Machine-learning estimates, not calculations

| Compound | Symmetry | System | Functional | Remark | Result |
|---|---|---|---|---|---|
| hcp elemental ruthenium | - | vacancy-assisted diffusion of substitutional N on Ru sites | ML-estimated DFT (r2SCAN) | - | migration barrier 1.74 eV |
| monoclinic hafnium(IV) oxide | - | vacancy-assisted diffusion of substitutional Br on O sites, 1+ charge state | ML-estimated hybrid DFT (HSE06) | - | migration barrier 3.09 eV |
| hexagonal gallium mononitride | - | Ag_Ga–Be_Ga pair | ML-hybrid DFT (HSE06) | - | binding energy of the complex (energy released on pairing) for Ag_Ga′′ + Be_Ga′ -> (Ag_Ga-Be_Ga)′′′ -0.74 eV |
| alpha-tin(II) oxide | - | F_O–Si_Sn pair | ML-estimated hybrid DFT (HSE06) | - | binding energy of the complex (energy released on pairing) for neutral pair from neutral constituents 0.08 eV |
| SiC | F-43m | Co migration by the vacancy mechanism, 3C, on Si's site, paired with a vacancy of Si, charge +2 | ML-estimated hybrid DFT (HSE06) | - | migration barrier 5.58 eV |
| zinc-blende InP | F-43m | Ta on In's site next to a vacancy of P | estimated hybrid DFT (HSE06) | shallow levels aren't counted | (3+/2+) triple donor level above the valence band 0.3 eV |
| alpha-aluminum(III) oxide | No. 167 | Ga_O–Y_Al pair | ML-predicted hybrid DFT (HSE06) | - | binding energy of the complex (energy released on pairing) for Ga_O′′ + Y_Al× -> (Ga_O-Y_Al)′′ 0.49 eV |
| zinc blende Si0.5Ge0.5 | - | C_Ge–N_i pair, long-range-ordered alloy | surrogate hybrid DFT (HSE06) | - | binding energy of the complex (energy released on pairing) for C_Ge× + N_i′ -> (C_Ge-N_i)′ 0.89 eV |
| rhombohedral yttrium oxide fluoride | - | diffusion of interstitial Fe, 3+ charge state | ML-DFT (r2SCAN) | - | migration barrier 2.17 eV |
| diamond-cubic elemental silicon | - | vacancy-assisted diffusion of substitutional Mg on Si sites, 2+ charge state | ML-DFT (r2SCAN) | - | migration barrier 1.56 eV |
| carbon | No. 227 | Be_C–Cr_i pair | ML-predicted hybrid DFT (HSE06) | shallow levels aren't counted | (0/−) acceptor level above the valence band 3.62 eV |
| wurtzite zinc monoxide | - | vacancy-assisted diffusion of substitutional Ge on Zn sites, 2- charge state | ML-estimated DFT (r2SCAN) | - | migration barrier 1.31 eV |
| ordered Hf0.5Zr0.5O2 | No. 7 | Si_Zr–Ta_Hf pair, long-range-ordered alloy | ML-estimated hybrid DFT (HSE06) | - | binding energy of the complex (energy released on pairing) for Si_Zr′ + Ta_Hf× -> (Si_Zr-Ta_Hf)′ 0.37 eV |
| β-trisilicon tetranitride | - | diffusion of interstitial Sr, 2+ charge state | estimated hybrid DFT (HSE06) | - | migration barrier 0.16 eV |
| h-boron nitride | No. 194 | Li_B–V_N pair | surrogate hybrid DFT (HSE06) | shallow levels aren't counted | (2+/+) double donor level above the valence band 0.03 eV |
| zircon-type ZrSiO4 | - | diffusion of interstitial Se, 4+ charge state | surrogate hybrid DFT (HSE06) | - | migration barrier 1.46 eV |
| low quartz (silicon(IV) oxide) | - | V_Si–Cu_i pair | ML-estimated hybrid DFT (HSE06) | - | binding energy of the complex (energy released on pairing) for V_Si× + Cu_i• -> (V_Si-Cu_i)• 2.71 eV |
| HfSiO4 | I41/amd | P on Si's site next to interstitial vanadium (V, which isn't a vacancy) | surrogate hybrid DFT (HSE06) | - | binding energy of the complex (energy released on pairing) for P_Si′ + vanadium_i× -> (P_Si-vanadium_i)′ 1.68 eV |
| cubic Y2O3 | Ia-3 | Cl on O's site next to Hf on Y's site | ML-estimated hybrid DFT (HSE06) | shallow levels aren't counted | (−/2−) double acceptor level above the valence band 5.65 eV |
| monoclinic zirconium(IV) oxide | - | La_Zr–Ni_i pair | ML-predicted hybrid DFT (HSE06) | shallow levels aren't counted | (3+/2+) triple donor level above the valence band 0.34 eV |
| 2H-tungsten(IV) selenide | - | Mg_W–P_W pair | ML-hybrid DFT (HSE06) | - | binding energy of the complex (energy released on pairing) for Mg_W× + P_W• -> (Mg_W-P_W)• 0.81 eV |
| orthorhombic disilicon dinitride oxide | - | diffusion of interstitial Bi, 3+ charge state | estimated DFT (r2SCAN) | - | migration barrier 1.42 eV |
| TiO2 | P42/mnm | F migration by the interstitial mechanism, rutile, charge +1 | ML-estimated hybrid DFT (HSE06) | - | migration barrier 1.99 eV |
| 2H-aluminium nitride | - | La_Al–H_i pair | ML-hybrid DFT (HSE06) | - | binding energy of the complex (energy released on pairing) for Fermi level at the valence band maximum 0.29 eV |
| zinc-blende GaAs | F-43m | Cu on Ga's site next to Hf on Ga's site | estimated hybrid DFT (HSE06) | - | binding energy of the complex (energy released on pairing) for Cu_Ga′ + Hf_Ga• -> (Cu_Ga-Hf_Ga)× 0.38 eV |
| c-diindium trioxide | - | S_O–V_O pair | ML-predicted hybrid DFT (HSE06) | shallow levels aren't counted | (4+/2+) transition level above the valence band 0.95 eV |
| β-Ga2O3 | C2/m | Mo on Ga's site next to Na on Ga's site | estimated hybrid DFT (HSE06) | - | binding energy of the complex (energy released on pairing) for Mo_Ga× + Na_Ga′′ -> (Mo_Ga-Na_Ga)′′ 0.11 eV |
| germanium-I | - | Ag_Ge–Ta_Ge pair | ML-estimated hybrid DFT (HSE06) | - | binding energy of the complex (energy released on pairing) for Ag_Ge′ + Ta_Ge• -> (Ag_Ge-Ta_Ge)× 0.8 eV |
| zinc blende gallium monophosphide | - | diffusion of interstitial Ni, 2+ charge state | ML-DFT (r2SCAN) | - | migration barrier 0.84 eV |
| rhombohedral lanthanum aluminium oxide | - | diffusion of interstitial Fe, 3+ charge state | ML-DFT (r2SCAN) | - | migration barrier 1.9 eV |
| ZnTe | F-43m | Al on Zn's site next to Ga on Zn's site | ML-predicted hybrid DFT (HSE06) | shallow levels aren't counted | (2+/0) transition level above the valence band 1.74 eV |
| CuAu-type In0.5Ga0.5As | - | Al_In–H_i pair, long-range-ordered alloy | ML-predicted hybrid DFT (HSE06) | - | binding energy of the complex (energy released on pairing) for Al_In× + H_i• -> (Al_In-H_i)• 0.07 eV |